Machine-learning estimates for real and hypothetical materials

With ML-r²SCAN+rVV10, we obtain for CaGe2Rh2Sr (P4mm) a bulk modulus K of 54 GPa.